Mo3Zn2 (I4/mcm) was studied in ML-r²SCAN, where its theoretical density equals 9 g/cm^3.

Within ML-r2SCAN+rVV10, C6H6MnN4S2 (P21/c) is found to have a theoretical density of 1.8 g/cm^3.

Sr6SbSe2Br3 (C2/m) was studied in ML-r2SCAN+rVV10, where its theoretical density equals 4.4 g/cm^3.

Mg2TiPd9 (P4/mmm) was studied in ML-r²SCAN, where its theoretical density equals 10 g/cm^3.

ordered HfZr14Mo0.5W0.5 (P21) was studied in ML-r²SCAN, where its theoretical density equals 7.3 g/cm^3.

Within ML-r²SCAN, PbNiRuSi (F-43m) is found to have a theoretical density of 10 g/cm^3.

Within ML-r²SCAN, Ti6CrRu5 (Cmmm) is found to have a theoretical density of 8.1 g/cm^3.

Within ML-r2SCAN+rVV10, KSr2I5 (Cmcm) is found to have a theoretical density of 3.7 g/cm^3.

Tb7Mn8Ag14N (C2/c) was studied in ML-rev-vdW-DF2, where its theoretical density equals 9 g/cm^3.

ordered CuSn0.5Ge0.5As2 (I-4) was studied in ML-r²SCAN, where its theoretical density equals 5.7 g/cm^3.

CaRhBi2 (Cmcm) was studied in ML-r²SCAN, where its theoretical density equals 9.0 g/cm^3.

Within ML-r²SCAN, CsRhO4 (I41/a) is found to have a theoretical density of 4.0 g/cm^3.

Within ML-r2SCAN+rVV10, Ni7GeSb2 (I4/mmm) is found to have a theoretical density of 8.9 g/cm^3.

Within ML-r²SCAN, ReSn3Ge3Pt2 (P-3m1) is found to have a theoretical density of 10 g/cm^3.

Within ML-r²SCAN, Li3GaSi2O7 (P21) is found to have a theoretical density of 3.1 g/cm^3.

Within ML-r2SCAN+U, NiTiTaO6 (P42nm) is found to have a theoretical density of 6.7 g/cm^3.